Crystal; Symmetry; Functional; R at λ = 550 nm [%]
BaAgAl2Sn; I4mm, No. 107; ML-DFT (r2SCAN); 56.0
Ir2GaB; Imm2, No. 44; ML-DFT (r2SCAN); 47.5
Sc4PbC2B; P-6m2, No. 187; ML-DFT (r2SCAN); 49.2
La3AgIn2; P4/mmm, No. 123; ML-DFT (r2SCAN); 58.8
RbSrRu3RhAs4; Pmm2, No. 25; ML-DFT (r2SCAN); 41.8
Er3Cu4Si4; C2/m, No. 12; ML-DFT (r2SCAN); 47.4
Zr3C2Cl2; P6_3/mmc, No. 194; ML-DFT (r2SCAN); 35.1
PtCu2Zn; Pmmm, No. 47; ML-DFT (r2SCAN); 61.5
ScRhSnP; P4/nmm, No. 129; ML-DFT (r2SCAN); 51.4
Sc3HfB6; Amm2; ML-DFT (r2SCAN); 40.6
SrNiAl5; P4/mmm; ML-DFT (r2SCAN); 60.3
Rh5Au; R32, No. 155; ML-DFT (r2SCAN); 78.8